# Machine-learning estimates for known or invented materials (not simulated directly)

When amorphous Fe–Ca–B (88 at.% Fe, 5 at.% Ca and 7 at.% B) is calculated with ML-r2SCAN (remark: a learned potential made the glass; the modulus is about 15% above a fully relaxed glass's), the Young's modulus E is 123 GPa. When amorphous CoNiTa (atomic ratio Co:Ni:Ta = 60:20:20) is calculated with ML-r2SCAN (remark: a learned potential made the glass; the modulus is about 15% above a fully relaxed glass's), the Young's modulus E is 165 GPa. We ran ML-r2SCAN on amorphous Co–Y–B (58 at.% Co, 7 at.% Y and 35 at.% B) (remark: a learned potential made the glass; the modulus is about 15% above a fully relaxed glass's) and found that its Young's modulus E is 185 GPa. We ran ML-r2SCAN+rVV10 on amorphous Ga–As–Te–S (34 at.% Ga, 10 at.% As, 32 at.% Te and 24 at.% S) (remark: a learned potential made the glass) and found that its Young's modulus E is 32.4 GPa.